Within ML-r²SCAN+rVV10, Cs2AgScCl6 (space group Fm-3m) is found to have a hole mass of 1.3 m_e.